# Output of a DFT surrogate for real and hypothetical materials (not first-principles results)

At the ML-r2SCAN level, La2Sn3Ag3 [Pmmm, #47] shows a minimum unscreened ħω_p over polarizations of 3.36 eV.
At the ML-r2SCAN level, Ta2NbCu2Pd15O4 [P3m1, #156] shows a minimum unscreened ħω_p over polarizations of 1.13 eV.
At the ML-r2SCAN level, Ta6Mo5B [Immm, #71] shows a minimum unscreened ħω_p over polarizations of 4.47 eV.
At the ML-r2SCAN level, La3Co4Ge4 [I4/mmm, #139] shows a minimum unscreened ħω_p over polarizations of 1.88 eV.
According to ML-r2SCAN, Fe4Co2SiNi24Sn2 [Pm, #6] has a minimum unscreened ħω_p over polarizations of 3.66 eV.
At the ML-r2SCAN level, Sc5WRu6 [Cmmm, #65] shows a minimum unscreened ħω_p over polarizations of 5.26 eV.
At the ML-r2SCAN level, La2Ni2Ta3Al [Cm] shows a minimum unscreened ħω_p over polarizations of 2.06 eV.
According to ML-r2SCAN, CaY2Cu3 [P4/mmm, #123] has a minimum unscreened ħω_p over polarizations of 4.13 eV.
According to ML-r2SCAN, CoPt5Cu4 [Pm] has a minimum unscreened ħω_p over polarizations of 4.24 eV.
According to ML-r2SCAN, Y2Pt3Ge2 [Pbam, #55] has a minimum unscreened ħω_p over polarizations of 1.85 eV.
According to ML-r2SCAN, Ba2Zn3Be5 [Ibam, #72] has a minimum unscreened ħω_p over polarizations of 2.34 eV.
At the ML-r2SCAN level, La2PtBi4 [Amm2, #38] shows a minimum unscreened ħω_p over polarizations of 1.59 eV.
According to ML-r2SCAN, Re8Al9Ge7 [P4mm, #99] has a minimum unscreened ħω_p over polarizations of 1.25 eV.
At the ML-r2SCAN level, Ca2GaAg4Al3 [P-4m2, #115] shows a minimum unscreened ħω_p over polarizations of 4.59 eV.
According to ML-r2SCAN, YbBi2 [P6/mmm, #191] has a minimum unscreened ħω_p over polarizations of 3.77 eV.
At the ML-r2SCAN level, Ca8AuIn2 [C2/m, #12] shows a minimum unscreened ħω_p over polarizations of 1.70 eV.
According to ML-r²SCAN+rVV10, InSn2As [I4/mmm, #139] has a minimum unscreened ħω_p over polarizations of 7.17 eV.
At the ML-r2SCAN level, MnCoAs [P-62m, #189] shows a minimum unscreened ħω_p over polarizations of 2.31 eV.
According to ML-r2SCAN, Au5Al3 [Cmmm, #65] has a minimum unscreened ħω_p over polarizations of 6.42 eV.
At the ML-r2SCAN level, SrCuNiRh2 [P4/mmm, #123] shows a minimum unscreened ħω_p over polarizations of 3.06 eV.
At the ML-r2SCAN level, Cr3Ga6NiRh2 [P1] shows a minimum unscreened ħω_p over polarizations of 2.02 eV.
At the ML-r2SCAN level, FePt2 [I4/mmm, #139] shows a minimum unscreened ħω_p over polarizations of 5.72 eV.
At the ML-r2SCAN level, MgPt4Ir5 [P4/mmm, #123] shows a minimum unscreened ħω_p over polarizations of 4.15 eV.
According to ML-r2SCAN, Y6MgAl3 [P21/m, #11] has a minimum unscreened ħω_p over polarizations of 1.45 eV.
According to ML-r2SCAN, Nb2IrSn3 [Cm, #8] has a minimum unscreened ħω_p over polarizations of 1.97 eV.
According to ML-r2SCAN, Ba3Mg [P4/mmm, #123] has a minimum unscreened ħω_p over polarizations of 1.98 eV.
At the ML-r²SCAN+rVV10 level, BaCaBiSb [Cmcm, #63] shows a minimum unscreened ħω_p over polarizations of 0.51 eV.
According to ML-r2SCAN, Hf6Pt2Si [P-62m, #189] has a minimum unscreened ħω_p over polarizations of 1.82 eV.
According to ML-r2SCAN, In3S4 [I4/mmm, #139] has a minimum unscreened ħω_p over polarizations of 2.35 eV.
At the ML-r2SCAN level, SiNiRu2 [P4/mmm, #123] shows a minimum unscreened ħω_p over polarizations of 4.41 eV.
According to ML-r2SCAN, NdZn3SiNi2Rh3 [P3m1] has a minimum unscreened ħω_p over polarizations of 3.09 eV.
At the ML-r2SCAN level, Sc4AuSnO [Cmcm] shows a minimum unscreened ħω_p over polarizations of 1.52 eV.